Estimates, from a fitted model

Columns: ML-estimated band-gap energy [electronvolts]; ML-estimated electronic dielectric constant
Li0.49Ag0.51InSe2 = 1.65 6.0
Pt3PdIn2S7 = 1.22 10.0
Pb2SeO = 0.76 14.8
CsSbS1.94Mo0.06O8 = 3.16 2.88
La1.92Cr0.08CoFeO6 = 1.08 6.0
Ca3Gd(PO4)3 = 6.82 2.92
ErCsP2Se6 = 2.19 5.5
LiAl0.91Fe0.09O2 = 4.82 2.65
Cu2Ni0.03Co0.97SnSe4 = 1.12 11.7
Yb0.94Cr0.06S = 1.00 6.8
BiSCl0.69I0.31 = 1.72 8.5
Ga2Cd6GeSe11 = 1.86 6.6
NdTl9Te6 = 0.46 16.8
La2.9Y0.1NiGaSe7 = 1.35 7.0
AlAs0.8Sb0.2 = 1.77 8.6
Yb0.25Ca0.75Mn2Sb2 = 0.52 11.2